Formula & Symmetry & Case & Functional & Remark & Result \\
\hline
junction between MgSe₀.₆₂₅S₀.₃₇₅ and InP₀.₈₇₅As₀.₁₂₅ grown on GaAs(110) & - & - & ML-HSE06 with spin–orbit coupling & this method failed a lab check & hole barrier from the first layer into the second -1.77 eV \\
junction between Al₀.₃₇₅Ga₀.₆₂₅As₀.₈₁₂₅P₀.₁₈₇₅ and Ga₀.₈₇₅Al₀.₁₂₅P grown on GaAs₀.₂₅P₀.₇₅(001) & - & - & ML-HSE06 with spin–orbit coupling & this method failed a lab check & electron barrier from the first layer into the second 0.00 eV \\
Y₅Ga₂As & #140 & - & ML-DFT-r2SCAN & - & estimated band gap 0.00 eV \\
Dy₄Ni₃Ir & #25 & - & ML-DFT-r2SCAN & - & phonon-limited resistivity at 300 K 31.4 μΩ cm \\
Sr3SnSi & Cmmm & - & ML-DFT-r2SCAN & - & shear modulus 22.6 GPa \\
Cd₂AlNbO₆ & #148 & neutral O vacancy, O-rich chemical potentials & ML-DFT-r2SCAN & - & formation energy 5.00 eV \\
In(101) [I4/mmm] on a Nd₂S₃(101) [Pnma] substrate & - & - & ML-r²SCAN+rVV10 with HSE06 band edges & this method failed a lab check; 4f levels left out & electron barrier -0.06 eV \\
Li₂Tl₂NpS₄ & #12 & diffusion of interstitial Tl, ion charge: 2, path: the easiest & ML-r²SCAN+rVV10 on a learned potential's paths & - & migration barrier 0.25 eV \\
Ta₅Hg₃(101) slab & #140 & - & ML-DFT-r2SCAN & - & surface energy 1.70 J/m2 \\
a-Nb₂O₅-Y₂O₃ (47 mol% Y₂O₃, balance Nb₂O₅) & - & - & ML-r²SCAN with HSE06's shift & a learned potential made the glass; this method failed a lab check & estimated Tauc gap 4.46 eV \\
Ir & #225 & dilute Si dopant & ML-DFT-r2SCAN & - & heat of solution from its element -0.43 eV \\
Ta₄Pd₂C₃ & #164 & - & ML-DFT-PBEsol & - & bulk modulus 257 GPa \\
Ta₂Sn₅BiTe₄O₇ & #123 & - & ML-r²SCAN+rVV10 & - & formation energy -1.39 eV/atom \\
ZnSnAs₂(110) slab & #122 & - & an ML model of the study of adsorption in HSE06+D4 (starting from r²SCAN+rVV10's structures) & - & adsorption energy of O by HSE06+D4 1.27 eV \\
Re(0001)/polar orthorhombic hafnia-structured HfO₂(100) interface & - & - & ML-r²SCAN+rVV10 with HSE06 band edges & - & electron barrier 2.09 eV \\
BeGe₂P₂ & #52 & - & ML-r²SCAN+rVV10 & without LO-TO splitting & highest zone-center phonon frequency 584 cm-1 \\